Surrogate-model predictions

ML-estimated r2SCAN+rVV10 gives tetragonal YSi2(001) covered by cubic TiW(100) [bcc (100)] an interface separation energy of 3.74 J/m2.

ML-estimated r2SCAN+rVV10 predicts that fcc Au(100) covered by tetragonal CoGa3(001) has an interface separation energy of 2.57 J/m2.

ML-estimated r2SCAN+rVV10 predicts that trigonal BaMg2P2(10-11) covered by tetragonal TiAlN2(110) [rock salt (100)] (remark: this method failed a lab check: work of separation) has an interface separation energy of 0.72 J/m2.

ML-estimated r2SCAN+rVV10 predicts that tetragonal ZrSiS(001) covered by tetragonal NbAs(001) has an interface separation energy of 3.04 J/m2.

ML-estimated r2SCAN+rVV10 predicts that hexagonal LaCu2(10-11) covered by cubic YPt3(100) has an interface separation energy of 3.72 J/m2.

ML-estimated r2SCAN+rVV10 predicts that antifluorite Na2Te(110) covered by cubic ScAl3(110) (remark: this method failed a lab check: work of separation) has an interface separation energy of 0.72 J/m2.

ML-estimated r2SCAN+rVV10 gives Rh(001) in contact with KMgF3(110) (cubic perovskite structure) (remark: this method failed a lab check: a work of adhesion's change between two substrates) a work of interfacial separation per unit area of 0.71 J/m2.

ML-estimated r2SCAN+rVV10 gives fluorite-type NiSi2(111) covered by tetragonal Nb4O5(201) an interface separation energy of 1.74 J/m2.

ML-estimated r2SCAN+rVV10 predicts that hexagonal Si3N4(11-20) covered by bcc Na(100) (remark: this method failed a lab check: work of separation) has an interface separation energy of 2.26 J/m2.

ML-estimated r2SCAN+rVV10 predicts that GaSe(0001) [P63/mmc] covered by C15 MgCu2(111) (remark: this method failed a lab check: work of separation) has an interface separation energy of 0.65 J/m2.

ML-estimated r2SCAN+rVV10 predicts that orthorhombic SrSi6N8(110) covered by WC-type MoP(0001) (remark: this method failed a lab check: work of separation) has an interface separation energy of 3.86 J/m2.

ML-estimated r2SCAN+rVV10 predicts that hexagonal NbN(10-10) covered by tetragonal Hf2Si(001) has an interface separation energy of 4.39 J/m2.

ML-estimated r2SCAN+rVV10 gives trigonal HfS2(0001) covered by orthorhombic Pt3Ge2(001) (remark: this method failed a lab check: work of separation) an interface separation energy of 0.34 J/m2.

ML-estimated r2SCAN+rVV10 predicts that R-3m PtTe(0001) on I4/mcm Zr2Ni(110) has an interface separation energy of 2.4 J/m2.

ML-estimated r2SCAN+rVV10 gives trigonal TiTe2(0001) covered by hexagonal Zr(10-11) an interface separation energy of 2.02 J/m2.

ML-estimated r2SCAN+rVV10 gives cubic Ge(110) covered by rhombohedral KTbS2(10-14) an interface separation energy of 0.64 J/m2.

ML-estimated r2SCAN+rVV10 gives hexagonal CdSe(11-20) covered by cubic LuRh2(100) (remark: this method failed a lab check: work of separation) an interface separation energy of 2.05 J/m2.

ML-estimated r2SCAN+rVV10 gives hcp Os(10-10) covered by cementite-type Cr3C(011) an interface separation energy of 6.33 J/m2.

ML-estimated r2SCAN+rVV10 gives R3m NiS(02-21) on P4/nmm PrSF(001) (remark: this method failed a lab check: work of separation) an interface separation energy of 0.77 J/m2.

ML-estimated r2SCAN+rVV10 predicts that tetragonal NbP(001) covered by fcc Ni(100) has an interface separation energy of 4.54 J/m2.

ML-estimated r2SCAN+rVV10 predicts that trigonal SrMg2Bi2(10-11) covered by monoclinic Pt3Si(110) (remark: this method failed a lab check: work of separation) has an interface separation energy of 1.62 J/m2.

ML-estimated r2SCAN+rVV10 gives P4/nmm BiOI(001) on I4/mmm SnF4(001) an interface separation energy of 0.17 J/m2.

ML-estimated r2SCAN+rVV10 gives P63/mmc Ti2AlN(0001) on R-3c Ga2O3(0001) (remark: this method failed a lab check: work of separation) an interface separation energy of 3.36 J/m2.

ML-estimated r2SCAN+rVV10 gives hexagonal Zr3Al3C5(0001) covered by β-Mo2N(100) an interface separation energy of 2.92 J/m2.